{"formula": "SiTaCaOxNy glass (Si:Ta:Ca = 47:46:7, O:N = 65:35)", "xc": "ML-HSE06", "remark": "a learned potential made the glass", "estimated band gap (tail states included) [eV]": 3.36}
{"formula": "Si0.47Se0.53 glass", "xc": "ML-HSE06", "remark": "a learned potential made the glass", "estimated band gap excluding tail states [eV]": 2.53}
{"formula": "Sb0.19Te0.1S0.71 glass", "xc": "ML-HSE06", "remark": "a learned potential made the glass", "estimated band gap excluding tail states [eV]": 1.76}
{"formula": "amorphous Si66Sr27Cr7 oxide", "xc": "ML-r2SCAN", "remark": "a learned potential made the glass", "estimated band gap (tail states included) [eV]": 3.49}
{"formula": "amorphous Si51Sr39Ce10 oxide", "xc": "ML-HSE06", "remark": "a learned potential made the glass", "estimated band gap (tail states included) [eV]": 4.69}
{"formula": "SiAlOxNy glass (Si:Al = 52:48, O:N = 90:10)", "xc": "ML-HSE06", "remark": "a learned potential made the glass", "estimated band gap (tail states included) [eV]": 4.87}
{"formula": "amorphous Si12Ge11Sb4As39S34", "xc": "ML-HSE06", "remark": "a learned potential made the glass", "estimated band gap excluding tail states [eV]": 2.08}
{"formula": "amorphous Sb55Y37Sr8 oxynitride with 28% N", "xc": "ML-r2SCAN", "remark": "a learned potential made the glass", "estimated band gap (tail states included) [eV]": 2.41}
{"formula": "Ge0.45Se0.55 glass", "xc": "ML-r2SCAN+D3", "remark": "a learned potential made the glass", "estimated band gap excluding tail states [eV]": 1.60}
{"formula": "GeAlOxNy glass (Ge:Al = 54:46, O:N = 93:7)", "xc": "ML-HSE06", "remark": "a learned potential made the glass", "estimated band gap (tail states included) [eV]": 4.23}
{"formula": "As0.27Te0.44Se0.07S0.22 glass", "xc": "ML-r2SCAN+D3", "remark": "a learned potential made the glass", "estimated band gap excluding tail states [eV]": 1.19}
{"formula": "Si0.44Mg0.32Al0.24O1.56 glass", "xc": "ML-HSE06", "remark": "a learned potential made the glass", "estimated band gap (tail states included) [eV]": 5.40}